Surrogate-model predictions

## Al(111)/YCuS2(100) interface
estimated r2SCAN+rVV10 results
remark: this method failed a lab check: work of separation
work of interfacial separation: 0.6 J/m^2

## SrMg(111)/Pd3Sn(111) interface
estimated r2SCAN+rVV10 results
work of interfacial separation: 2.5 J/m^2

## SrH2(100)/AlAs(111)A interface
estimated r2SCAN+rVV10 results
work of interfacial separation: 1.5 J/m^2

## I-42m Cu2CdSnS4(001) on P-43m Cu3TaSe4(110)
estimated r2SCAN+rVV10 results
work of interfacial separation: 0.5 J/m^2